ML-r2SCAN meta-GGA predicts that ordered Y₂AgGa₀.₅Al₀.₅ in R3̄m, No. 166 has a lowest plasmon of 12 eV.
ML-r2SCAN meta-GGA gives Ta₂Ti₂Zn₆RhC in C2, No. 5 a lowest plasmon of 16 eV.
ML-r2SCAN meta-GGA gives ZrSiMo in Imma, No. 74 a lowest plasmon of 20 eV.
ML-r2SCAN meta-GGA gives SrZr₂Ti₂CuRh₂Au₂ in P4mm, No. 99 a lowest plasmon of 12 eV.
ML-r2SCAN meta-GGA gives Mg₆Pd₂In in Immm, No. 71 a lowest plasmon of 11 eV.
ML-r2SCAN meta-GGA gives LaZn₄In₃Sb₆Au₈ in P2₁/m, No. 11 a lowest plasmon of 12 eV.
ML-r2SCAN meta-GGA gives Ba₂Mo₂Zn₃ in C2/m, No. 12 a lowest plasmon of 11 eV.
ML-r2SCAN meta-GGA gives V₂W₄Al₃ in P1̄, No. 2 a lowest plasmon of 22 eV.
ML-r2SCAN meta-GGA gives Sc5Ba3Se in P63/mcm a lowest plasmon of 9 eV.
ML-r2SCAN meta-GGA gives In₃PtSn in C2/m, No. 12 a lowest plasmon of 12 eV.
ML-r2SCAN meta-GGA predicts that La₆Mg₃TcAg₃Pt₈ in Amm2, No. 38 has a lowest plasmon of 11 eV.
ML-r2SCAN meta-GGA gives Ti₂In₂Sn in Cmcm, No. 63 a lowest plasmon of 14 eV.
ML-r2SCAN meta-GGA gives Zr₃GeB₄ in Pmmm, No. 47 a lowest plasmon of 20 eV.
ML-r2SCAN meta-GGA predicts that Ca₂PmCu₆Ge₆ in Cm, No. 8 has a lowest plasmon of 15 eV.
ML-r2SCAN meta-GGA predicts that Hf6Ga4BiP7 in P42/mmc has a lowest plasmon of 19 eV.
ML-r2SCAN meta-GGA gives Ba₃CaGe₃B in R3̄m, No. 166 a lowest plasmon of 10 eV.
ML-r2SCAN meta-GGA predicts that Pd₄Cu₂Ge₅ in P2/m, No. 10 has a lowest plasmon of 16 eV.
ML-r2SCAN meta-GGA gives CuGeS₂ in R3̄m, No. 166 a lowest plasmon of 7 eV.
ML-r2SCAN meta-GGA predicts that LaCu2Ga3 in P6/mmm has a lowest plasmon of 14 eV.
ML-r2SCAN meta-GGA predicts that Sc₂GeSe in R3̄m, No. 166 has a lowest plasmon of 17 eV.
ML-r2SCAN meta-GGA predicts that FePa₄Co₅Sn₅ in R3m, No. 160 has a lowest plasmon of 16 eV.
ML-r2SCAN meta-GGA gives Zr₃Ru₂Mn in P4/mmm, No. 123 a lowest plasmon of 13 eV.
ML-r2SCAN meta-GGA gives Y₁₈Ti₁₂Co₁₅Ni₅ in P4mm, No. 99 a lowest plasmon of 13 eV.
ML-r2SCAN meta-GGA gives Hf₆Sc₂W₄C₉ in C2/m, No. 12 a lowest plasmon of 21 eV.